{"compound": "Mn3BeS4", "space_group": "No. 121", "method": "ML-r2SCAN, quasi-harmonic to first order", "mean linear thermal expansion at 300 K by r2SCAN [10⁻⁶/K]": 5.2}